# Learned estimates of DFT results for real and hypothetical materials (not simulated directly)

Al$_{3}$Co$_{2}$C$_{2}$Sb$_{3}$ [#139]
functional: ML-r²SCAN
remark: probably metallic, and in good metals electrons carry most of the heat
minimum lattice thermal conductivity: 0.96 W/(m K)

V$_{4}$FeLi$_{3}$O$_{12}$ [#1]
functional: ML-r²SCAN+U
minimum lattice thermal conductivity: 1.33 W/(m K)